Learned estimates of DFT results for possibly hypothetical materials (not calculations).

When BeAu2GeSe4 [I-4] is calculated with ML-r²SCAN + spin-orbit coupling, the spin splitting Δ_CB is 4.3 meV.